# A fitted model's guesses (not simulated directly)

cubic ZnTe (111)B/orthorhombic CaZrO<sub>3</sub> (010) junction
functional: ML-r2SCAN+rVV10
remark: this method failed a lab check
work of separation: 0.98 J/m²

R-3m PdCoO2(01-12) on I-42d CuInSe2(110)
functional: ML-r2SCAN+rVV10
remark: this method failed a lab check
work of separation: 0.89 J/m²

C2/m Nb2Se(001) on Pnma TiSi(001)
functional: ML-r2SCAN+rVV10
remark: this method failed a lab check
work of separation: 1.67 J/m²

trigonal ThCu<sub>2</sub>P<sub>2</sub> (10-11)/cubic K<sub>2</sub>Pt (111) junction
functional: ML-r2SCAN+rVV10
remark: this method failed a lab check
work of separation: 0.83 J/m²

cubic ThRh<sub>3</sub> (100)/hexagonal Ru (10-11) junction, coincidence cell 2
functional: ML-r2SCAN+rVV10
remark: this method failed a lab check
work of separation: 5.31 J/m²

hexagonal V<sub>2</sub>AlC (0001)/hexagonal BaAgP (11-20) junction
functional: ML-r2SCAN+rVV10
remark: this method failed a lab check
work of separation: 2.66 J/m²

hexagonal SrPd<sub>5</sub> (0001)/cubic SrF<sub>2</sub> (111) junction
functional: ML-r2SCAN+rVV10
remark: this method failed a lab check
work of separation: 0.66 J/m²

cubic Y<sub>3</sub>Al<sub>5</sub>O<sub>12</sub> (110)/orthorhombic RuB<sub>2</sub> (110) junction, coincidence cell 3
functional: ML-r2SCAN+rVV10
remark: this method failed a lab check
work of separation: 2.09 J/m²

P63/mmc V2AlC(0001) on P3121 Te(10-10)
functional: ML-r2SCAN+rVV10
remark: this method failed a lab check
work of separation: 3.30 J/m²

cubic CuBr (110)/cubic NaBr (100) junction
functional: ML-r2SCAN+rVV10
remark: this method failed a lab check
work of separation: 0.19 J/m²

Pm-3m ScAl3(111) on P-3m1 TiTe2(0001)
functional: ML-r2SCAN+rVV10
remark: this method failed a lab check
work of separation: 0.81 J/m²

hexagonal Zr (0001)/tetragonal ZnIn<sub>2</sub>Te<sub>4</sub> (100) junction
functional: ML-r2SCAN+rVV10
remark: this method failed a lab check
work of separation: 1.95 J/m²